Machine-learning estimates, not calculations

cubic GaAs, nearest-neighbor pair of an extra, interstitial Ni atom and an extra, interstitial H atom by surrogate HSE06 => binding energy (attraction positive) for H_i(+1) + Ni_i(0) → H_i–Ni_i(+1) 0.39 eV
AlAs (space group F-43m), Ga_Al–V_Al complex [-3], zinc-blende by ML-estimated HSE06 => migration barrier 1.96 eV